Machine-learning estimates, not calculations

Au on interstitial sites with charge +1 in HfO2 (P21/c) (monoclinic) was studied in ML-estimated r2SCAN, where its migration barrier equals 2.43 eV.